Machine-learning estimates, not calculations

Formula & Theory & Remark & Work of separation [J/m²] \\
\hline
Cu3Al(001)/GaPO4(0001) interface & ML-r2SCAN+rVV10 & this method failed a lab check: work of separation & 1.89 \\
Mo3Te4(10-11)/PdHg(101) interface & ML-r2SCAN+rVV10 & - & 1.11 \\
K2PtS2(001)/BaSrTi2O6(100) [perovskite (110)] interface & ML-r2SCAN+rVV10 & - & 0.37 \\
CaF2(111)/CuInS2(101) interface & ML-r2SCAN+rVV10 & - & 0.43 \\
Pd2B(110)/CaPdF6(01-12) interface & ML-r2SCAN+rVV10 & this method failed a lab check: work of separation & 1.12 \\
Pm-3m HoRh(111) on Pm-3m SmRh(110) & ML-r2SCAN+rVV10 & - & 2.96 \\
CuAl2(211)/Sc2C(0001) interface & ML-r2SCAN+rVV10 & - & 2.84 \\
Ag(001) on ZrSi2(001) (C49 structure) & ML-r2SCAN+rVV10 & this method has passed no lab check, and failed one on pairs that react & 2.08 \\